Surrogate-model predictions for real and hypothetical materials (not simulated directly).

K2NaBe2CuGe2S8 (I-4, #82)
functional: ML-r²SCAN
cohesive energy E_c: 3.8 eV per atom

Ca16Mg7HfBi16 (P1, #1)
functional: ML-r2SCAN+rVV10
cohesive energy E_c: 3.2 eV per atom